Properties predicted by machine learning for known or invented materials:

At the ML-r2SCAN with HSE06 band edges level, N_{O} in rhombohedral CuScO2 [R-3m] (in the growth that favours it most) (remark: further charges may be stable) shows an E_f(q = +2, EF = E_VBM) of 4.30 eV.

According to ML-r²SCAN, triclinic Rh2O3H12 [P1] has an estimated direct band gap with SOC of 2.48 eV.

At the ML-r²SCAN level, orthorhombic BaH(OH) [Pnma] shows an estimated minimum direct band gap of 4.10 eV.

According to ML-r2SCAN+rVV10 shifted to the HSE06 gap, triclinic Y21Sc3As8Se48 [P-1] has an energy at which direct absorption first reaches 1 per micrometre of 1.98 eV.

At the ML-r2SCAN+rVV10 and r2SCAN level, Pb4MgS5 [R-3m] shows an electron-polaron binding energy Eb of 27 meV.

According to ML-r2SCAN+rVV10, Fm-3m Au(100) on I-4 BPO4(100) has an interface dipole potential of 0.56 eV.

According to ML-r²SCAN, cubic Ta9AlV6CrNi [F-43m] has an imaginary dielectric function ε2 (interband only) at 0.5 eV of 100.

According to ML-r2SCAN+rVV10, orthorhombic (SeF3)(BF4) [Pnma] has a splitting of the top two valence bands of 0.000 eV.